Neural-network predictions for possibly hypothetical materials:

Within ML-r2SCAN, TbPO₄ in No. 162 is found to have a hole effective mass m_h* of 2.58 m_e. the interface of GaP₀.₄₃₇₅As₀.₅₆₂₅ with Al₀.₈₇₅Ga₀.₁₂₅As₀.₁₈₇₅P₀.₈₁₂₅, coherently strained to (001)-oriented In₀.₃₇₅Ga₀.₆₂₅As was studied in ML-HSE06 + SOC (remark: this method failed a lab check), where its conduction band offset (Al₀.₈₇₅Ga₀.₁₂₅As₀.₁₈₇₅P₀.₈₁₂₅ relative to GaAs₀.₅₆₂₅P₀.₄₃₇₅) equals -0.22 eV. Within ML-r2SCAN+rVV10 with HSE06 band edges, a SrCu₂O₂(100)/monoclinic HfZrO₄(001) [ferroelectric hafnia (100)] stack is found to have a valence band offset (SrCu₂O₂ relative to HfZrO₄) of 2.32 eV. a-ZrO₂ covered by largely disordered SiAl, interfacial oxygen 7 nm⁻² was studied in ML-r2SCAN (remark: a learned potential made the glass; this method failed a lab check), where its Φ_m,eff equals 3.60 eV.